Machine-learning estimates

ML-r2SCAN+rVV10 run on amorphous Si82H6N5Zr7 at 1.474 g/cm³ (remark: a learned potential made the glass) finished: mean bond distance = 2.337 Å
ML-r2SCAN+rVV10 run on Al-Sr-O glass (cation ratio Al:Sr = 94:6) (remark: a learned potential made the glass) finished: mean bond distance = 1.882 Å
ML-r2SCAN+rVV10 run on BiON glass (47.9 at.% Bi, 12.5 at.% O and 39.6 at.% N) (remark: a learned potential made the glass) finished: mean bond distance = 2.493 Å
ML-r2SCAN+rVV10 run on AlSiHfON glass (24.8 at.% Al, 13.2 at.% Si, 3.3 at.% Hf, 35.8 at.% O and 22.9 at.% N) (remark: a learned potential made the glass) finished: mean bond distance = 1.832 Å
ML-r2SCAN+rVV10 run on Se-Te-S-Ge glass (26 at.% Te, 26 at.% S and 20 at.% Ge, balance Se) (remark: a learned potential made the glass) finished: mean bond distance = 2.412 Å
ML-r2SCAN+rVV10 run on S-Sb-Se glass (23 at.% Sb and 10 at.% Se, balance S) (remark: a learned potential made the glass) finished: mean bond distance = 2.378 Å
ML-r2SCAN+rVV10 run on amorphous Zr96Ta4 oxide (remark: a learned potential made the glass) finished: mean bond distance = 2.129 Å
ML-r2SCAN+rVV10 run on amorphous W45S55 (remark: a learned potential made the glass) finished: mean bond distance = 2.494 Å
ML-DFT-r2SCAN run on Si-Co-Ta glass (28 at.% Co and 16 at.% Ta, balance Si) (remark: a learned potential made the glass) finished: mean bond distance = 2.591 Å
ML-DFT-r2SCAN run on Fe-Si-B glass (36 at.% Si and 13 at.% B, balance Fe) (remark: a learned potential made the glass) finished: mean bond distance = 2.454 Å
ML-r2SCAN+rVV10 run on Co-H glass (38 at.% H, balance Co, density 1.595 g/cm³) (remark: a learned potential made the glass) finished: mean bond distance = 2.170 Å
ML-r2SCAN+rVV10 run on bismuth aluminum tungsten oxide glass (Bi₀.₄₃Al₀.₄₂W₀.₁₅O₁.₇₂₅) (remark: a learned potential made the glass) finished: mean bond distance = 2.039 Å
ML-r2SCAN+rVV10 run on amorphous Si46N37H17 at 2.165 g/cm³ (remark: a learned potential made the glass) finished: mean bond distance = 1.883 Å
ML-r2SCAN+rVV10 run on tantalum hafnium oxide glass (Ta₀.₅₃Hf₀.₄₇O₂.₂₆₅) (remark: a learned potential made the glass) finished: mean bond distance = 2.038 Å
ML-r2SCAN+rVV10 run on B₀.₁₇₄C₀.₈₂₆:H glass (8 at.% H, density 2.493 g/cm³) (remark: a learned potential made the glass) finished: mean bond distance = 1.507 Å
ML-r2SCAN+rVV10 run on amorphous Hf73Al27 oxynitride with 29% N (remark: a learned potential made the glass) finished: mean bond distance = 2.064 Å
ML-DFT-r2SCAN run on amorphous Co76B21Hf3 (remark: a learned potential made the glass) finished: mean bond distance = 2.418 Å
ML-DFT-r2SCAN run on Zr-Fe-Al glass (16 at.% Fe and 11 at.% Al, balance Zr) (remark: a learned potential made the glass) finished: mean bond distance = 3.084 Å
ML-r2SCAN+rVV10 run on AlSiCaSrON glass (21.3 at.% Al, 10.2 at.% Si, 7.6 at.% Ca, 5.3 at.% Sr, 36.1 at.% O and 19.5 at.% N) (remark: a learned potential made the glass) finished: mean bond distance = 2.060 Å
ML-r2SCAN+rVV10 run on TiSrON glass (33.5 at.% Ti, 8.9 at.% Sr, 21.3 at.% O and 36.3 at.% N) (remark: a learned potential made the glass) finished: mean bond distance = 2.191 Å
ML-r2SCAN+rVV10 run on SiB₀.₃₉₁C₀.₁₇₂ glass (density 2.160 g/cm³) (remark: a learned potential made the glass) finished: mean bond distance = 2.128 Å
ML-r2SCAN+rVV10 run on Ta-Pb-Se glass (39 at.% Pb and 18 at.% Se, balance Ta) (remark: a learned potential made the glass) finished: mean bond distance = 2.890 Å
ML-r2SCAN+rVV10 run on LaZrON glass (21.8 at.% La, 19.3 at.% Zr, 34.2 at.% O and 24.7 at.% N) (remark: a learned potential made the glass) finished: mean bond distance = 2.344 Å
ML-r2SCAN+rVV10 run on tin tungsten germanium lanthanum oxide glass (Sn₀.₅W₀.₂₁Ge₀.₁₅La₀.₁₄O₂.₁₄) (remark: a learned potential made the glass) finished: mean bond distance = 2.074 Å